Within ML-GW (G₀W₀@r²SCAN), NaSr$_2$AlP$_3$ (C2/m) is found to have an estimated band gap of 1.64 eV.
Within ML-HSE06, Sr on Ag's site in Ca6GaAgMo2O12 (P-1) (remark: further charges may be stable) is found to have a transition level above valence band (+1/0) of 1.78 eV.